Machine-learning estimates, not calculations

Task: estimate the ML-HSE06 result for the iron-yttrium pair (FeGa–YGa) in monoclinic gallium(III) oxide.
Answer: binding energy (positive if they attract) (Fe_Ga(0) + Y_Ga(0) → Fe_Ga–Y_Ga(0)) 0.06 eV

Task: estimate the ML-predicted r2SCAN result for H migration by the interstitial mechanism in SiO2 in P3221 (α-quartz, charge +1).
Answer: migration barrier 0.49 eV

Q: What does surrogate HSE06 give for the calcium-scandium pair (CaGa–ScGa) in wurtzite gallium nitride in P6_3mc, hexagonal (remark: shallow levels aren't counted)?
A: The transition level above valence band (+1/0) is 0.07 eV.

Q: What does surrogate HSE06 give for N on O's site next to interstitial K in HfO2 in Pca21?
A: The binding energy (positive if they attract) (between neutral defects) is 4.16 eV.

Q: What does ML-predicted HSE06 give for the sulfur-hydrogen pair (S_N–H_i) in β-silicon nitride in P6_3/m, hexagonal?
A: The binding energy (positive if they attract) (Fermi level at mid-gap) is 0.62 eV.

Q: What does estimated r2SCAN give for vanadium migration by the interstitial mechanism in ZrO2 in P21/c (monoclinic, charge +5)?
A: The migration barrier is 2 eV.

Task: estimate the estimated HSE06 result for the aluminum-germanium pair (AlSi–GeSi) in 3C-silicon carbide in F-43m, cubic (remark: shallow levels aren't counted).
Answer: transition level below conduction band (0/-1) 1.97 eV

Task: estimate the surrogate HSE06 result for the carbon-lithium pair (CB–LiB) in h-boron nitride in P6_3/mmc, hexagonal.
Answer: binding energy (positive if they attract) (Fermi level at mid-gap) 2.78 eV

Task: estimate the estimated HSE06 result for the arsenic-cobalt pair (AsSi–CoSi) in diamond cubic silicon.
Answer: binding energy (positive if they attract) (Fermi level at mid-gap) 0.59 eV

Task: estimate the ML-estimated HSE06 result for the copper-phosphorus pair (CuSi–PSi) in zinc-blende Si0.5Ge0.5 (alloy with ordered site occupancy).
Answer: binding energy (positive if they attract) (Cu_Si(-3) + P_Si(+1) → Cu_Si–P_Si(-2)) 0.85 eV

Q: What does estimated HSE06 give for the aluminum-fluorine pair (Al_Zn–F_i) in cubic zinc telluride?
A: The binding energy (positive if they attract) (Fermi level at the conduction band's bottom) is 0.58 eV.

Q: What does ML-estimated r2SCAN give for vacancy-assisted diffusion of substitutional barium on yttrium sites in bixbyite yttria in Ia-3, cubic (-4 charge state)?
A: The migration barrier is 2.73 eV.

Q: What does estimated HSE06 give for the tin-nickel pair (Sn_Zn–Ni_i) in wurtzite zinc oxide in P6_3mc, hexagonal (remark: shallow levels aren't counted)?
A: The transition level above valence band (+3/+2) is 1.07 eV.

Q: What does ML-estimated HSE06 give for the boron-lithium pair (BIn–LiIn) in zinc-blende indium phosphide in F-43m, cubic?
A: The binding energy (positive if they attract) (B_In(0) + Li_In(0) → B_In–Li_In(0)) is 0.23 eV.

Q: What does ML-r2SCAN give for Sb migration by the interstitial mechanism in Al2O3 in R-3c (corundum, charge +1)?
A: The migration barrier is 2.12 eV.

Q: What does ML-predicted HSE06 give for the boron-germanium pair (BW–GeW) in 2H-tungsten disulfide?
A: The binding energy (positive if they attract) (B_W(-1) + Ge_W(-1) → B_W–Ge_W(-2)) is -0.01 eV.

Task: estimate the ML-estimated HSE06 result for the scandium-vacancy pair (ScBe–VBe) in wurtzite beryllium oxide in P6_3mc, hexagonal.
Answer: binding energy (positive if they attract) (Sc_Be(+1) + v_Be(0) → Sc_Be–v_Be(+1)) 0.95 eV

Q: What does estimated HSE06 give for the carbon-yttrium pair (CO–YHf) in zircon-type hafnium silicate (remark: shallow levels aren't counted)?
A: The transition level above valence band (+5/+3) is 2.08 eV.

Q: What does ML-estimated HSE06 give for La on Zr's site next to Mn on Zr's site in ZrSiO4 in I41/amd (remark: shallow levels aren't counted)?
A: The transition level above valence band (+1/0) is 0.54 eV.

Q: What does ML-predicted HSE06 give for As on Ga's site next to interstitial F in zinc-blende GaAs in F-43m?
A: The binding energy (positive if they attract) (between neutral defects) is 1.23 eV.

Q: What does surrogate HSE06 give for Fe on Hf's site next to P on O's site in HfZrO4 in Pc (an ordered alloy)?
A: The binding energy (positive if they attract) (Fe_Hf(-1) + P_O(+7) → Fe_Hf–P_O(+6)) is 2.38 eV.

Task: estimate the surrogate HSE06 result for the antimony-selenium pair (SbC–SeC) in cubic diamond (carbon).
Answer: binding energy (positive if they attract) (between neutral defects) 0.01 eV

Task: estimate the ML-predicted HSE06 result for the iron-sulfur pair (FeTi–SO) in rutile titanium dioxide.
Answer: binding energy (positive if they attract) (Fe_Ti(0) + S_O(+8) → Fe_Ti–S_O(+8)) 0.49 eV

Task: estimate the ML-HSE06 result for Be on Mg's site next to interstitial H in MgO in Fm-3m (remark: shallow levels aren't counted).
Answer: transition level below conduction band (+1/-1) 1.89 eV